Compound, Method, Remark, Result
"MgTe/HgxMg1−xTe (x = 0.625) heterojunction, pseudomorphic on CdTe(001)", ML-HSE06 + SOC, this method failed a lab check, CBO (Hg0.625Mg0.375Te relative to MgTe) -1.42 eV
Al0.875Ga0.125As0.0625Sb0.9375/In0.5Al0.5Sb on InP(001), ML-HSE06 + SOC, this method failed a lab check, CBO (In0.5Al0.5Sb relative to Al0.875Ga0.125As0.0625Sb0.9375) -0.08 eV
Zn0.4375Cd0.5625Se/In0.8125Ga0.1875As0.6875P0.3125 on MgS0.9375Te0.0625(001), ML-HSE06 + SOC, this method failed a lab check, CBO (In0.8125Ga0.1875As0.6875P0.3125 relative to Zn0.4375Cd0.5625Se) -0.12 eV
"AlxGa1−xSb (x = 0.875)/Al0.875Ga0.125As0.75P0.25 heterojunction, pseudomorphic on AlAs0.375Sb0.625(001)", ML-HSE06 + SOC, this method failed a lab check, CBO (Al0.875Ga0.125As0.75P0.25 relative to Al0.875Ga0.125Sb) -0.51 eV
"AlxGa1−xN (x = 0.75)/MgxZn1−xO (x = 0.1875) heterojunction, pseudomorphic on Cd0.125Zn0.875O(10−10)", ML-HSE06 + SOC, this method failed a lab check, CBO (Mg0.1875Zn0.8125O relative to Al0.75Ga0.25N) -0.79 eV
"HgxMg1−xS (x = 0.1875)/GaAs1−xPx (x = 0.375) heterojunction, pseudomorphic on InP(110)", ML-HSE06 + SOC, this method failed a lab check, CBO (GaAs0.625P0.375 relative to Hg0.1875Mg0.8125S) -0.25 eV
"ZnSe1−xTex (x = 0.0625)/In0.375Al0.25Ga0.375As0.5625P0.4375 heterojunction, pseudomorphic on Si0.3125Ge0.6875(001)", ML-HSE06 + SOC, this method failed a lab check, CBO (In0.375Al0.25Ga0.375As0.5625P0.4375 relative to ZnSe0.9375Te0.0625) 0.07 eV
Hg0.0625Cd0.9375S/InP on InP(001), ML-HSE06 + SOC, this method failed a lab check, CBO (InP relative to Hg0.0625Cd0.9375S) 0.26 eV
In0.375Al0.625As/Al0.5Ga0.5As0.25Sb0.75 on GaSb(001), ML-HSE06 + SOC, this method failed a lab check, CBO (Al0.5Ga0.5As0.25Sb0.75 relative to In0.375Al0.625As) 0.41 eV
"Si/Si heterojunction, pseudomorphic on Ge(001)", ML-HSE06 + SOC, this method failed a lab check, CBO (second layer relative to the first layer) 0.01 eV
"AlP/AlAs1−xPx (x = 0.0625) heterojunction, pseudomorphic on Si0.375Ge0.625(001)", ML-HSE06 + SOC, this method failed a lab check, CBO (AlAs0.9375P0.0625 relative to AlP) 0.40 eV
"InAs/In0.625Al0.375As0.8125Sb0.1875 heterojunction, pseudomorphic on InAs(001)", ML-HSE06 + SOC, this method failed a lab check, CBO (In0.625Al0.375As0.8125Sb0.1875 relative to InAs) 0.49 eV
CdS0.625Te0.375/MgSe on ZnS0.0625Te0.9375(001), ML-HSE06 + SOC, this method failed a lab check, CBO (MgSe relative to CdS0.625Te0.375) 1.07 eV
"HgxCd1−xTe (x = 0.1875)/MgSe1−xTex (x = 0.75) heterojunction, pseudomorphic on Hg0.5Cd0.5Te(001)", ML-HSE06 + SOC, this method failed a lab check, CBO (MgSe0.25Te0.75 relative to Hg0.1875Cd0.8125Te) 1.03 eV
"In0.1875Ga0.8125As0.3125Sb0.6875/CdS1−xTex (x = 0.25) heterojunction, pseudomorphic on InP(001)", ML-HSE06 + SOC, this method failed a lab check, CBO (CdS0.75Te0.25 relative to In0.1875Ga0.8125As0.3125Sb0.6875) -0.39 eV
"InxGa1−xAs (x = 0.5625)/AlxGa1−xSb (x = 0.5) heterojunction, pseudomorphic on AlAs(001)", ML-HSE06 + SOC, this method failed a lab check, CBO (Al0.5Ga0.5Sb relative to In0.5625Ga0.4375As) 0.50 eV
"In0.3125Ga0.6875As0.4375P0.5625/InxAl1−xP (x = 0.1875) heterojunction, pseudomorphic on GaAs(001)", ML-HSE06 + SOC, this method failed a lab check, CBO (In0.1875Al0.8125P relative to In0.3125Ga0.6875As0.4375P0.5625) -0.15 eV
"InxGa1−xAs (x = 0.4375)/In0.25Ga0.75As0.75Sb0.25 heterojunction, pseudomorphic on InP(001)", ML-HSE06 + SOC, this method failed a lab check, CBO (In0.25Ga0.75As0.75Sb0.25 relative to In0.4375Ga0.5625As) 0.14 eV
"ZnS1−xTex (x = 0.3125)/InxAl1−xP (x = 0.5) heterojunction, pseudomorphic on GaAs(110)", ML-HSE06 + SOC, this method failed a lab check, CBO (In0.5Al0.5P relative to ZnS0.6875Te0.3125) 0.10 eV
"Al0.1875Ga0.8125As0.5625P0.4375/GaAs1−xPx (x = 0.125) heterojunction, pseudomorphic on Al0.375Ga0.625P(001)", ML-HSE06 + SOC, this method failed a lab check, CBO (GaAs0.875P0.125 relative to Al0.1875Ga0.8125As0.5625P0.4375) 0.04 eV
"AlxGa1−xAs (x = 0.75)/Si heterojunction, pseudomorphic on Si0.875Sn0.125(110)", ML-HSE06 + SOC, this method failed a lab check, CBO (Si relative to Al0.75Ga0.25As) -0.49 eV
"In0.1875Al0.125Ga0.6875As/GaAs1−xPx (x = 0.25) heterojunction, pseudomorphic on Al0.875Ga0.125As(110)", ML-HSE06 + SOC, this method failed a lab check, CBO (GaAs0.75P0.25 relative to In0.1875Al0.125Ga0.6875As) 0.08 eV
"InxGa1−xAs (x = 0.9375)/In0.125Al0.75Ga0.125As0.5Sb0.5 heterojunction, pseudomorphic on InP(001)", ML-HSE06 + SOC, this method failed a lab check, CBO (In0.125Al0.75Ga0.125As0.5Sb0.5 relative to In0.9375Ga0.0625As) 1.18 eV
"GaP/Al0.5Ga0.5As0.75Sb0.25 heterojunction, pseudomorphic on GaSb(001)", ML-HSE06 + SOC, this method failed a lab check, CBO (Al0.5Ga0.5As0.75Sb0.25 relative to GaP) 0.49 eV